Estimated by a model fitted to DFT

- HoTe(100)/TaRu(101) stack: estimated r²SCAN+rVV10 work of separation 2.15 J/m²